Surrogate-model predictions for materials that may not exist (not first-principles results):

crystal, symmetry, functional, remark, highest zone-center phonon [cm-1]
Sr(BrO3)2, Cc, ML-r2SCAN meta-GGA, without LO-TO splitting, 848